These calculated values have been blurred a little, so none is exact

Within approximate hybrid DFT (HSE06), a Ca-for-Hf substitution next to a Si-for-Hf substitution in monoclinic hafnium oxide [P21/c, no. 14] (remark: some electrons of Ca_Hf–Si_Hf(-3) may be the host's own) is found to have a pairing energy for (Ca_Hf–Si_Hf)[−3] formed from Ca_Hf[−2] + Si_Hf[−1] (energy released on pairing) of 0.3 eV.